Estimates, from a fitted model

Caption: the hafnium platinum germanide Hf0.97Pt0.03Ge2 unit cell. ML-estimated hardness H: 5.8 gigapascals.
Typical ML-estimated band gap of Lu0.4Tb0.6VO4: 3.75 eV
Typical ML-estimated shear modulus of the Zr-Ta-Nb compound ZrTa2Nb: 38 gigapascals
the europium iron sulfide EuFeS3 has an ML-estimated formation enthalpy of -1.41 eV/atom.
ML-estimated fundamental gap (CsMn0.3Ge0.7Cl3): 3.23 eV
# ML-estimated Debye characteristic temperature of the barium manganese iron fluoride Ba2Mn0.96Fe0.04F6: 295 kelvin
<!-- TeS2N1.8Cl2O0.2 ML-estimated band gap: 2.58 electronvolts -->
For comparison, Cu3Ru6Cs10Cl has an ML-estimated band gap of 1.4 eV.